Neural-network predictions for real and hypothetical materials (not simulated directly):

Fm-3m lead sulfide (100)/Immm Li2PdO2 (001) by ML-r²SCAN+rVV10 with HSE06 band edges → valence band lineup (PbS measured from Li2PdO2) 1.1 eV
I4/mmm Th2N2Te (102)/P63/mmc molybdenum ditelluride (0001), lattice match 2 by ML-r²SCAN+rVV10 with HSE06 band edges → valence band lineup (Th2N2Te measured from MoTe2) 0.9 eV
Pbca palladium disulfide (001)/P63/mmc tungsten diselenide (0001), lattice match 2 by ML-r²SCAN+rVV10 with HSE06 band edges → valence band lineup (PdS2 measured from WSe2) -0.1 eV
Fd-3m C(100) on Pnma GeSe(100) by ML-r²SCAN+rVV10 with HSE06 band edges → valence band lineup (C measured from GeSe) -0.4 eV
P42/mnm titanium dioxide (101)/P3121 germanium dioxide (10-11) by ML-r²SCAN+rVV10 with HSE06 band edges → valence band lineup (TiO2 measured from GeO2) 1.7 eV
Fm-3m Na2Se(110) on F-43m AlAs(100), fit 2 by ML-r²SCAN+rVV10 with HSE06 band edges → valence band lineup (Na2Se measured from AlAs) -1.3 eV
Pnnm calcium chloride (100)/P63mc zinc oxide (0001)A by ML-r²SCAN+rVV10 with HSE06 band edges → valence band lineup (CaCl2 measured from ZnO) -0.3 eV
P-43m Cu3VSe4(110) on Pa-3 SrN2O6(111) by ML-r²SCAN+rVV10 with HSE06 band edges → valence band lineup (Cu3VSe4 measured from SrN2O6) 4.6 eV
Fm-3m argon (110)/P21/m Bi2In4S9 (001) by ML-r²SCAN+rVV10 with HSE06 band edges → valence band lineup (Ar measured from Bi2In4S9) -4.8 eV
Pmn21 Cu2MgSiS4 (010)/F-43m gallium arsenide (110) by ML-r²SCAN+rVV10 with HSE06 band edges → valence band lineup (Cu2MgSiS4 measured from GaAs) -0.8 eV
R-3m Ba3Nb2O8 (0001)/R-3 MgPdF6 (01-12) by ML-r²SCAN+rVV10 with HSE06 band edges → valence band lineup (Ba3Nb2O8 measured from MgPdF6) 3.0 eV
Pbcn rhodium(III) oxide (100)/F-43m indium phosphide (110) by ML-r²SCAN+rVV10 with HSE06 band edges → valence band lineup (Rh2O3 measured from InP) -0.4 eV